Predictions of a model fitted to DFT (not simulated directly)

ML-r²SCAN+rVV10 with HSE06 band edges run on Fm-3m SrF2(110) on Fm-3m SrTe(100) finished: conduction-band offset (film minus the substrate) = 1.2 eV